Compound & Symmetry & Method & Cohesion energy [eV atom⁻¹] \\
\hline
TaMo3Pb2C2 & P3m1 & ML-r²SCAN & 5.7 \\
Ag2OsI6 & P-31m & ML-r2SCAN+rVV10 & 2.7 \\
C15H12N4O4Mo & P-1 & ML-r2SCAN+rVV10 & 5.3 \\
CaNaAl2 & P4/nmm & ML-r2SCAN+rVV10 & 2.8 \\